Calculated results with some random noise added

When a complex of one H atom in an interstitial position and substitutional Mg on the C site at nearest-neighbour separation in C [Fd-3m] is calculated with approximate HSE06, the defect-pair binding energy for Mg_C(0) + H_i(+1) → Mg_C–H_i(+1) is 3.77 eV.